Estimates, from a fitted model

ML-estimated band gap [eV]
MgMnGe₂P₄: 1.35
RbCdTiO₃F: 3.93
Mn0.99B0.01Sb2O4: 2.63
SrSnP1.9As0.1O8: 4.96
Ba₃N₂: 0.82
V₀.₂MnSb₀.₈BiO₅ [P-1]: 2.00
CdSe₀.₀₇S₀.₉₃: 2.32
Cu2GeOSe2: 1.25
MgCd₀.₉₅Co₀.₀₅Se₂: 2.75
K₃Nb₂AsS₁₁: 2.06
Ho₂.₇Dy₀.₃Mg₀.₅SiS₇ [P6₃]: 2.65
Cs₄HgBr₆: 3.80
KCaTa₃Se₃O₁₆: 3.96
KRhO₂: 1.85
TeFeBi: 0.14
ErH₅CSO₇: 6.58